Predictions of a model fitted to DFT (not simulated directly)

[ML-r²SCAN with HSE06 band edges] niobium diboride contact on c-BN(110) (remark: this method failed a lab check): hole injection barrier = 2.88 eV
[ML-r²SCAN with HSE06 band edges] TiCu contact on AlGaN2(10-10) (remark: this method failed a lab check): hole injection barrier = 2.75 eV
[ML-r²SCAN with HSE06 band edges] ScP on Ga2AsSb(001) (remark: this method failed a lab check): hole injection barrier = 0.25 eV
[ML-r²SCAN with HSE06 band edges] PtTe on InP(110) (remark: this method failed a lab check): hole injection barrier = 0.86 eV
[ML-r²SCAN with HSE06 band edges] CaAl2 contact on diamond(100) (remark: this method failed a lab check): hole injection barrier = 1.03 eV
[ML-r²SCAN with HSE06 band edges] Au2Ga contact on H-terminated diamond(111) (remark: this method failed a lab check): hole injection barrier = 0.49 eV
[ML-r²SCAN with HSE06 band edges] HfGa2 contact on silicon(110), with interfacial B (remark: this method failed a lab check): hole injection barrier = 0.64 eV
[ML-r²SCAN with HSE06 band edges] LaNi3 contact on germanium(100) (remark: this method failed a lab check): hole injection barrier = 0.31 eV